| Formula | Symmetry | System | Method | Remark | E(0/+) - E_VBM [eV] |
|---|---|---|---|---|---|
| PrOF | R-3m | Mg on Pr's site | ML-r2SCAN with HSE06 band edges | further charges may be stable; 4f levels left out | 1.12 |